A fitted model's guesses (not calculations):

ML-DFT-r2SCAN run on Mg3Ni18GeSb10Ir4 in P-6m2, hexagonal finished: elastic constant C13 = 118 GPa